ML-r2SCAN+U predicts that CsVMo₂O₈ in #147 (300 K) has a lattice thermal conductivity κ_pure of isotopically pure material of 1.4 W m-1 K-1.
ML-r2SCAN gives Cd₂WO₇Se in #4 an average lattice thermal conductivity κ_L at 300 K without isotope scattering (Boltzmann transport equation, r2SCAN) of 0.9 W m-1 K-1.
ML-r2SCAN gives InRa₂O₃Cl in #129 (temperature: 300) an average lattice thermal conductivity κ_L at 300 K without isotope scattering (Boltzmann transport equation, r2SCAN) of 1.8 W m-1 K-1.
ML-r2SCAN+rVV10 gives Li2Al2ZnCdS6 in P-1 (at 300 K) a lattice thermal conductivity κ_pure of isotopically pure material of 5 W m-1 K-1.
ML-r2SCAN gives Mg₁₆SiSn₄Ge₃ in #20 (300 K) a lattice thermal conductivity κ_pure of isotopically pure material of 2.7 W m-1 K-1.
ML-r2SCAN+rVV10 gives Ag₃GaNa₂Cs₄Sb₄ in #148 (300 K) a lattice thermal conductivity κ_pure of isotopically pure material of 0.5 W m-1 K-1.
ML-r2SCAN gives Hf2TiCu3O3F12 in P-1 (at 300 K) a lattice thermal conductivity κ_pure of isotopically pure material of 2.0 W m-1 K-1.
ML-r2SCAN predicts that LaCaSi₄N₇ in #186 (300 K) has a lattice thermal conductivity κ_pure of isotopically pure material of 6 W m-1 K-1.
ML-r2SCAN gives WZrLi₂O₆ in #146 (temperature: 300) an average lattice thermal conductivity κ_L at 300 K without isotope scattering (Boltzmann transport equation, r2SCAN) of 5 W m-1 K-1.
ML-r2SCAN+rVV10 gives ThCaK₂Te₄ in #10 (300 K) a lattice thermal conductivity κ_pure of isotopically pure material of 2.0 W m-1 K-1.
ML-r2SCAN predicts that PdNdKS₃ in #12 has an average lattice thermal conductivity κ_L at 300 K without isotope scattering (Boltzmann transport equation, r2SCAN) of 1.9 W m-1 K-1.
ML-r2SCAN gives ZnPbTeO6 in P42nm (at 300 K) a lattice thermal conductivity κ_pure of isotopically pure material of 7 W m-1 K-1.
ML-r2SCAN+rVV10 predicts that SnGa₂CdP₄ in #121 (temperature: 300) has an average lattice thermal conductivity κ_L at 300 K without isotope scattering (Boltzmann transport equation, r2SCAN) of 30 W m-1 K-1.
ML-r2SCAN gives LiAsTe₂ in #12 (300 K) a lattice thermal conductivity κ_pure of isotopically pure material of 1.1 W m-1 K-1.
ML-r2SCAN predicts that ScBiSiO₅ in #14 (300 K) has a lattice thermal conductivity κ_pure of isotopically pure material of 3 W m-1 K-1.
ML-r2SCAN predicts that distrontium silicide (Sr₂Si) in #62 has an average lattice thermal conductivity κ_L at 300 K without isotope scattering (Boltzmann transport equation, r2SCAN) of 1.6 W m-1 K-1.